Estimated by a model fitted to DFT

When a Cl_C substitution next to oxygen at a carbon site in 4H-SiC is calculated with ML-HSE06, the binding energy (positive if they attract) (Cl_C(+1) + O_C(+1) → Cl_C–O_C(+2)) is 1.03 eV.